Machine-learning estimates, not calculations

Task: estimate the surrogate r2SCAN result for Re(i)(+1) in silicon.
Answer: migration barrier 1.53 eV